Estimates for ideal, clean interfaces

film of IrO₂(110) (P4₂/mnm) on TaP(101) (I4₁md)
functional: ML-r2SCAN+rVV10
work of separation: 3.05 J/m2

La(001)/B-terminated CuAl2-structured Ta₂B(001)
functional: ML-r2SCAN+rVV10
remark: this method has passed no lab check, and failed one on pairs that react
work of separation: 2.79 J/m2

film of MoO₂(010) (P2₁/c) on MoSi₂(001) (I4/mmm)
functional: ML-r2SCAN+rVV10
work of separation: 1.85 J/m2

film of Nb₅B₆(010) (Cmmm) on GaN(110) (F4̄3m)
functional: ML-r2SCAN+rVV10
remark: this method failed a lab check: work of separation
work of separation: 3.71 J/m2

film of Cr₂AlC(0001) (P6₃/mmc) on Rb₂S₃(110) (Cmc2₁)
functional: ML-r2SCAN+rVV10
remark: this method failed a lab check: work of separation
work of separation: 1.82 J/m2

R-3m GaGeTe(0001) on P-3m1 La2O3(01-11)
functional: ML-r2SCAN+rVV10
work of separation: 0.38 J/m2

film of SrAg₅(0001) (P6/mmm) on K₂PdCl₄(001) (P4/mmm)
functional: ML-r2SCAN+rVV10
remark: this method failed a lab check: work of separation
work of separation: 1.06 J/m2

film of Sr(0001) (P6₃/mmc) on Bi₄Se₃(0001) (R3̄m)
functional: ML-r2SCAN+rVV10
work of separation: 1.61 J/m2